tetragonal K2Mg2BiSb (potassium magnesium bismuth antimonide) (space group P4mm, tetragonal), neutral Bi vacancy, Bi-rich / ML-r2SCAN+rVV10 / formation energy E_f: 3.2 eV